Estimates for ideal, clean interfaces

- Li(100)/Re(101̄1) interface: ML-estimated r2SCAN+rVV10 interfacial work of separation 2.61 J m⁻²
- TiH₂(101)/NdCd(100) interface: ML-estimated r2SCAN+rVV10 interfacial work of separation 1.95 J m⁻²